Machine-learning estimates, not calculations

Pt(001) in contact with ScB<sub>2</sub>(10−11) / estimated r²SCAN+rVV10 (remark: this method has passed no lab check, and failed one on pairs that react) / interface separation energy: 4.6 J/m^2
Pt<sub>3</sub>Sn(111) in contact with CaO(110) / estimated r²SCAN+rVV10 (remark: this method failed a lab check: a work of adhesion's change between two substrates) / interface separation energy: 1.9 J/m^2
C2/m Ni3Sn4(001) on I4/mmm BaO2(001) / estimated r²SCAN+rVV10 (remark: this method failed a lab check: work of separation) / work of separation per unit area: 1 J/m^2
R-3m RbErS2(0001) on P-3m1 CaI2(0001) / estimated r²SCAN+rVV10 / work of separation per unit area: 0.2 J/m^2
cubic CoGa(111)/bcc Nb(111) interface / estimated r²SCAN+rVV10 / work of separation per unit area: 4.7 J/m^2
I4/mmm TiAl3(001) on R-3 BaSnF6(10-10) / estimated r²SCAN+rVV10 (remark: this method failed a lab check: work of separation) / work of separation per unit area: 1.2 J/m^2
MoSi2-type OsAl<sub>2</sub>(001)/marcasite-type OsSb<sub>2</sub>(101) interface / estimated r²SCAN+rVV10 / work of separation per unit area: 2.7 J/m^2
SiC(110) (F-43m)/cubic GaN(100) interface / estimated r²SCAN+rVV10 / work of separation per unit area: 4.1 J/m^2